Approximate values from a learned model for materials that may not exist (not first-principles results).

When MgGa₂TiO₆ (space group P6₃mc, no. 186) is calculated with ML-r²SCAN, the energy of formation is -2.62 eV per atom.
When the (101̄7) surface of Rh₂PtSn₄ (space group R3̄m, no. 166) is calculated with ML-r²SCAN, the work function is 4.45 eV.
We ran ML-r²SCAN on the (111) surface of Ir₃Ga (space group Pm3̄m, no. 221) and found that its work function is 5.13 eV.
When melt-quenched amorphous SiAlOxNy (Si:Al = 88:12, O:N = 23:77) is calculated with ML-r²SCAN+rVV10 (remark: a learned potential made the glass), the formation energy is -1.47 eV/atom.